Machine-learning estimates for real and hypothetical materials (not calculations)

Formula & Space group & Case & Method & Formation energy E_f [eV] \\
\hline
tetragonal TaMo4Si3 & I4/mcm, No. 140 & neutral silicon-site vacancy (VSi), silicon-rich environment & ML-DFT-r2SCAN & 2.59 \\
monoclinic Cr5O4 & C2/m, No. 12 & neutral oxygen-site vacancy (VO), oxygen-rich environment & ML-DFT-r2SCAN & 4.48 \\